{"compound": "film of F-43m NdPdBi(110) on Pm-3m SrTl(110)", "method": "ML-r2SCAN+rVV10", "remark": "this method failed a lab check", "separation work [J/m2]": 1.52}
{"compound": "film of Im-3m Li(100) on Fm-3m Cu(110), fit 3", "method": "ML-r2SCAN+rVV10", "remark": "this method failed a lab check", "separation work [J/m2]": 2.15}
{"compound": "film of C2/c LaNbO4(110) on Pnma SrTa2O6(101)", "method": "ML-r2SCAN+rVV10", "remark": "this method failed a lab check", "separation work [J/m2]": 1.73}
{"compound": "film of Fdd2 Sr3P4(100) on P42/mnm GeO2(100)", "method": "ML-r2SCAN+rVV10", "remark": "this method failed a lab check", "separation work [J/m2]": 1.16}
{"compound": "film of Im-3m Li(110) on P2/c YTaO4(010), fit 3", "method": "ML-r2SCAN+rVV10", "remark": "this method failed a lab check", "separation work [J/m2]": 0.89}
{"compound": "film of R-3m TlBiTe2(01-12) on P63/mmc InSe(0001)", "method": "ML-r2SCAN+rVV10", "remark": "this method failed a lab check", "separation work [J/m2]": 0.23}
{"compound": "film of Im-3m Mo(110) on Fm-3m MgSe(100), fit 2", "method": "ML-r2SCAN+rVV10", "remark": "this method failed a lab check", "separation work [J/m2]": 1.46}
{"compound": "film of I4/m CsAgO(110) on R-3m Ca2PI(0001)", "method": "ML-r2SCAN+rVV10", "remark": "this method failed a lab check", "separation work [J/m2]": 0.13}